formula  space group  theory  maximum integrated spin magnetization within an atomic sphere [Bohr magnetons]
rhombohedral KCu6AlAs2  R-3m  ML-r2SCAN  0.28
Y2Mn3Al6Fe3Co7B14  R-3m  ML-r2SCAN  2.30
triclinic K2Fe2NiF10  P-1  ML-r²SCAN+U  4.04
hexagonal La3RuIn3Ge2  P-62m  ML-r2SCAN  0.38
La4YGa12Os2Pt2  P-4m2  ML-r2SCAN  0.29
tetragonal RhCrPt4Hf2  P4/mmm  ML-r2SCAN  3.34
Rb2K2OsO4  C2/m  ML-r2SCAN  0.81
La4FeTe  P-1  ML-r2SCAN  2.41
monoclinic Ca2CrSn2Ir6Pd5  C2/m  ML-r2SCAN  2.84
monoclinic Ca2U4MnO10  Cc  ML-r²SCAN+U  4.11
Cu3Ni2Te2Pd3S10  P-4m2  ML-r²SCAN+rVV10  0.70
rhombohedral Li2TlMnBr6  R-3  ML-r²SCAN+U+rVV10  4.45
monoclinic Ni2ScTe3  P21/m  ML-r²SCAN+rVV10  0.39
tetragonal CaY3Co8P8  P4/mmm  ML-r2SCAN  0.86
monoclinic Sc3Ir2  C2/m  ML-r2SCAN  0.17
orthorhombic AcVO3  Imma  ML-r²SCAN+U  1.51
trigonal SrInMoF6  P-31c  ML-r²SCAN+U  1.85
monoclinic CuNi2Pt3F18  P2/m  ML-r²SCAN+U  1.72
tetragonal Al2MnPt9  P4/mmm  ML-r2SCAN  4.06
tetragonal VSiY6  P4/mmm  ML-r2SCAN  2.61
tetragonal InLa2MnFe  P4/mmm  ML-r2SCAN  3.63
orthorhombic Ba4Fe4O11  Cmmm  ML-r²SCAN+U  3.78
MgMn2Ge4O12  C2  ML-r²SCAN+U  3.42
tetragonal Co2NbAu  P4/mmm  ML-r2SCAN  1.41
Si2RuS6  P-31m  ML-r²SCAN+rVV10  0.87
V5IrPd4  P4/mmm  ML-r2SCAN  1.28
tetragonal TiCoPt6  P4/mmm  ML-r2SCAN  2.38
monoclinic Y8FeCa2  C2/m  ML-r2SCAN  2.56
tetragonal La3MoHf2  P4/mmm  ML-r2SCAN  0.32
tetragonal Sc2CoZr  I-42d  ML-r2SCAN  0.71
rhombohedral Sc4CuNi2Pd  R-3m  ML-r2SCAN  0.40
monoclinic Li3Mn(PO4)2  C2/c  ML-r²SCAN+U  3.42